Machine-learning estimates:

K6TiCr6Cl24 in Cc; ML-r²SCAN+U+rVV10; hole effective mass: 24 mₑ
TlInAg2Bi2O6 in No. 11; ML-r²SCAN+rVV10; hole effective mass: 1.5 mₑ
SrTi2Zn3CuO9 in No. 2; ML-r2SCAN meta-GGA; hole effective mass: 8 mₑ
Na3Co3Ge4O14 in No. 8; ML-r2SCAN meta-GGA; hole effective mass: 10 mₑ
Rb2LiLuHfF10 in No. 5; ML-r2SCAN meta-GGA; hole effective mass: 32 mₑ
FrTeO(P2O7) in No. 14; ML-r²SCAN+U; hole effective mass: 7 mₑ
Ca20Ge3Pb2S25 in No. 79; ML-r²SCAN+rVV10; hole effective mass: 2.3 mₑ
Ba4Zr3O10 in No. 62; ML-r2SCAN meta-GGA; hole effective mass: 6 mₑ
RbNb(PO4)2 in No. 12; ML-r2SCAN meta-GGA; hole effective mass: 5 mₑ
AlFe7Hg3O11F9 in No. 12; ML-r²SCAN+U+rVV10; hole effective mass: 3.1 mₑ
YTh3N5 in No. 63; ML-r2SCAN meta-GGA; hole effective mass: 1.0 mₑ
KReF8 in No. 129; ML-r2SCAN meta-GGA; hole effective mass: 20 mₑ
TlAgPb2Cl6 in No. 146; ML-r²SCAN+rVV10; hole effective mass: 3.0 mₑ
HfMoFeAl in No. 216; ML-r2SCAN meta-GGA; hole effective mass: 0.6 mₑ
Li6CeO5 in I4mm; ML-r2SCAN meta-GGA; hole effective mass: 2.2 mₑ
Na5TlSn2S9 in No. 1; ML-r2SCAN meta-GGA; hole effective mass: 4 mₑ